BaMgGe₃B₂O₁₁ (space group Pmm2) (at T = 300 K) was studied in ML-r²SCAN, where its κ_lat without phonon-isotope scattering equals 3.4 W/m·K.
Within an ML model of a dielectric-dependent hybrid with spin–orbit coupling, a Ca₀.₅Pb₀.₅Zr₀.₇₅Sn₀.₂₅O₃/CaZrO₃ heterostructure, pseudomorphic on LaScO₃(001) (remark: this method failed a lab check) is found to have a hole barrier from Ca₀.₅Pb₀.₅Zr₀.₇₅Sn₀.₂₅O₃ into CaZrO₃ of 1.38 eV.
Within ML-HSE06 with spin–orbit coupling, an In₀.₅₆₂₅Al₀.₁₈₇₅Ga₀.₂₅As₀.₈₁₂₅P₀.₁₈₇₅/In₀.₂₅Al₀.₇₅As heterostructure, pseudomorphic on In₀.₆₈₇₅Al₀.₃₁₂₅P(001) (remark: this method failed a lab check) is found to have a hole barrier from In₀.₅₆₂₅Al₀.₁₈₇₅Ga₀.₂₅As₀.₈₁₂₅P₀.₁₈₇₅ into In₀.₂₅Al₀.₇₅As of 0.29 eV.
Within ML-r2SCAN+rVV10 with HSE06 band edges, Zn(0001) bonded to BaWO₄(101) is found to have a barrier height ΦBn of 2.54 eV.